| Formula | Space group | Case | Functional | Result |
|---|---|---|---|---|
| Sc4NiPd5 | C2/m | - | ML-r2SCAN | ε2 at 3 eV excluding the intraband (Drude) term 11 |
| YAgSiTe3 | P21/m | - | ML-r2SCAN+rVV10 | me* (DOS) 0.8 m_0 |
| TlYTe2 | R-3m | - | ML-r2SCAN+rVV10 and r2SCAN | stabilisation energy of the hole polaron 15 meV |
| Ba5InGa2 | I4/mcm | - | ML-r2SCAN | square root of the mean-square Fermi velocity 2.3 ×10⁵ m/s |
| ZnAl4As4S | R3m | at 300 kelvin | ML-r2SCAN | 90% thermal conductivity accumulation frequency 127 cm-1 |
| LiNbTeS | P61 | - | ML-r2SCAN shifted to the HSE06 gap | refractive index nc at 589 nm 3.7 |
| K2MoO3Se | C2/m | (001) facet, from the bulk band edges | ML-r2SCAN | EA 2.9 eV |
| BiSbO3 | R3m | (0001) facet, from the bulk band edges | ML-r2SCAN+rVV10 | EA 2.4 eV |